# Learned estimates of DFT results for real and hypothetical materials

According to ML-r²SCAN+rVV10, Ag2ZnCl4 in I-42m, no. 121 has a hole eff. mass of 2.17 m_e.
At the ML-BEEF-vdW, on RPBE's structures level, the (11-22) facet of WAlTi in P3212, no. 153 shows an OH adsorption energy (BEEF-vdW) of -1.74 eV.
At the ML-DFT-r2SCAN level, Hf2TlC MAX phase shows a bulk resistivity at room temperature of 11.7 micro-ohm cm.
At the ML-DFT-r2SCAN level, the (10-11) surface of AuSn4 in P3121 shows an electron work function of 4.27 eV.